crystal; symmetry; system; functional; heat of solution ΔH_sol from the pure element [eV]
zirconium (Zr); P6/mmm, hexagonal; dilute La impurity; ML-r2SCAN; 0.67